Calculated results with some random noise added

diamond-cubic germanium, pair made of a substitutional nitrogen impurity and a substitutional sulfur impurity by approximate HSE06 -> binding energy (positive if they attract) (Fermi level at mid-gap) 2.41 eV
m-zirconia, pair made of a calcium dopant on a zirconium site and a gallium dopant on a zirconium site by approximate HSE06 -> binding energy (positive if they attract) (Fermi level at mid-gap) 0.35 eV
4H-silicon carbide (P63mc, #186), pair made of a silicon-on-carbon antisite defect and a titanium dopant on a silicon site by approximate HSE06 -> binding energy (positive if they attract) (Si_C(0) + Ti_Si(0) → Si_C–Ti_Si(0)) 0.46 eV
c-boron nitride, pair made of a carbon dopant on a boron site and an oxygen dopant on a nitrogen site by approximate HSE06 -> binding energy (positive if they attract) (C_B(+1) + O_N(+1) → C_B–O_N(+2)) -1.36 eV
θ-alumina (C2/m, #12), pair made of a silicon dopant on an aluminum site and the aluminum vacancy by approximate HSE06 (remark: the host may rearrange around Si_Al–v_Al(0)) -> binding energy (positive if they attract) (between neutral defects) 5.41 eV
wurtzite GaN (P63mc), C on Ga's site next to Sn on Ga's site by approximate HSE06 -> binding energy (positive if they attract) (between neutral defects) 1.86 eV
hafnium silicate (HfSiO4) (I41/amd, #141), pair made of a phosphorus dopant on a silicon site and a silicon-on-hafnium antisite defect by approximate HSE06 -> binding energy (positive if they attract) (P_Si(+1) + Si_Hf(0) → P_Si–Si_Hf(+1)) 1.1 eV
zincblende Si0.5Ge0.5 (F-43m, #216), pair made of the silicon vacancy and the fluorine interstitial, atomically ordered alloy by approximate HSE06 (remark: v_Si–F_i(0) can rearrange into a lower defect; F_i(+1) can rearrange into a lower defect; F_i can rearrange into a lower defect) -> binding energy (positive if they attract) (v_Si(-1) + F_i(+1) → v_Si–F_i(0)) 1.92 eV
ordered Hf0.5Zr0.5O2 (Pc, #7), pair made of an oxygen self-interstitial and an oxygen self-interstitial, atomically ordered alloy by approximate HSE06 (remark: the host may rearrange around O_i(+2)) -> binding energy (positive if they attract) (O_i(0) + O_i(+2) → O_i–O_i(+2)) 0.75 eV
fluorite calcium fluoride, fluorine divacancy by approximate HSE06 -> binding energy (positive if they attract) (v_F(0) + v_F(+1) → v_F–v_F(+1)) 0.01 eV
cubic yttrium oxide, pair made of a fluorine dopant on an oxygen site and a silicon dopant on an yttrium site by approximate HSE06 -> binding energy (positive if they attract) (F_O(+1) + Si_Y(+1) → F_O–Si_Y(+2)) 0.42 eV
InGaZnO4 (P2/m), Si on Ga's site next to interstitial O, an ordered alloy by approximate HSE06 -> binding energy (positive if they attract) (Si_Ga(+1) + O_i(-2) → Si_Ga–O_i(-1)) 1.57 eV
monoclinic gallium oxide, pair made of a chlorine dopant on an oxygen site and a fluorine dopant on an oxygen site by approximate HSE06 -> binding energy (positive if they attract) (Fermi level at the conduction band's bottom) -0.27 eV
zincblende indium phosphide (F-43m, #216), pair made of a silicon dopant on an indium site and the indium vacancy by approximate HSE06 (remark: Si_In–v_In can rearrange into a lower defect; v_In can rearrange into a lower defect) -> binding energy (positive if they attract) (Si_In(+1) + v_In(-2) → Si_In–v_In(-1)) 0.92 eV
wurtzite aluminum nitride, pair made of a hafnium dopant on an aluminum site and a scandium dopant on an aluminum site by approximate HSE06 -> binding energy (positive if they attract) (Hf_Al(+1) + Sc_Al(0) → Hf_Al–Sc_Al(+1)) -0.23 eV
hafnium oxide (HfO2) (Pca21, #29), pair made of a fluorine dopant on an oxygen site and a titanium dopant on a hafnium site by approximate HSE06 -> binding energy (positive if they attract) (F_O(+1) + Ti_Hf(-2) → F_O–Ti_Hf(-1)) 0.96 eV
2H-molybdenum disulfide (P63/mmc, #194), pair made of a chlorine dopant on a sulfur site and the sulfur vacancy by approximate HSE06 -> binding energy (positive if they attract) (Cl_S(0) + v_S(-1) → Cl_S–v_S(-1)) 0.59 eV
cubic gallium arsenide, pair made of a magnesium dopant on a gallium site and a tin dopant on a gallium site by approximate HSE06 -> binding energy (positive if they attract) (between neutral defects) 1.79 eV
magnesium oxide (MgO) (Fm-3m, #225), pair made of an aluminum dopant on a magnesium site and a boron dopant on a magnesium site by approximate HSE06 (remark: Al_Mg–B_Mg can rearrange into a lower defect) -> binding energy (positive if they attract) (Al_Mg(+1) + B_Mg(+1) → Al_Mg–B_Mg(+2)) 0.04 eV
cubic scandium oxide (Ia-3, #206), pair made of a silicon dopant on a scandium site and the scandium vacancy by approximate HSE06 -> binding energy (positive if they attract) (Si_Sc(-1) + v_Sc(-3) → Si_Sc–v_Sc(-4)) 0.55 eV
beta-silicon nitride, pair made of a carbon dopant on a silicon site and the silicon vacancy by approximate HSE06 (remark: C_Si–v_Si(-4) may not be converged; C_Si–v_Si can rearrange into a lower defect; v_Si(-4) may not be converged; v_Si can rearrange into a lower defect) -> binding energy (positive if they attract) (C_Si(0) + v_Si(-4) → C_Si–v_Si(-4)) 0.97 eV
CuAu-I ordered InGaAs2 (P-4m2), S on As's site next to Si on In's site, an ordered alloy by approximate HSE06 -> binding energy (positive if they attract) (S_As(+1) + Si_In(+1) → S_As–Si_In(+2)) -1.12 eV
2H-tungsten disulfide (P63/mmc, #194), pair made of a carbon dopant on a sulfur site and a nitrogen dopant on a sulfur site by approximate HSE06 -> binding energy (positive if they attract) (between neutral defects) 0.81 eV
sinoite (disilicon dinitride oxide), pair made of a boron dopant on a silicon site and the hydrogen interstitial by approximate HSE06 (remark: B_Si–H_i(-2) is lower with its parts further apart) -> binding energy (positive if they attract) (Fermi level at the conduction band's bottom) -0.42 eV